crystal  method  remark  work of interfacial separation [J/m²]
PrMg(100) deposited on TlInTe2(211)  ML-r²SCAN+rVV10  this method failed a lab check  2.05